README: all listed values are machine-learned estimates of what the stated method would give and should not be cited as calculations or measurements. Some random noise has been added.

If you need the dopant segregation energy (positive if the dopant prefers the semiconductor interior to every interface site) for Sn at a site normally held by Si located at the SiGe(001)/Cr boundary (remark: an idealized interface), surrogate r2SCAN gives 0.21 eV.
For the neutral complex binding energy for a pair of adjacent defects in BN (F-43m) comprising an interstitial O atom and Ca occupying one B site, the surrogate HSE06 value is 1.6 eV.
With exchange and correlation described by surrogate HSE06, the association energy (energy released on pairing, with all species neutral) for a complex of a single Zr interstitial and the Zr interstitial at nearest-neighbour separation in zinc-blende ZnTe is 0.8 eV.
Entry for the Al interstitial at the buried interface of amorphous Hf0.7Al0.3O1.59N0.18-covered SiGe(001) (remark: an idealized interface; a learned potential made the glass): surrogate r2SCAN segregation energy per dopant atom = -3.9 eV.
At the surrogate HSE06 level, the incremental binding energy (separate cluster and interstitial minus the combined complex, all neutral) for an interstitial Ta atom added to a vacancy decorated with three Si on adjacent substitutional sites in Ge (Fd-3m) is 3.9 eV.
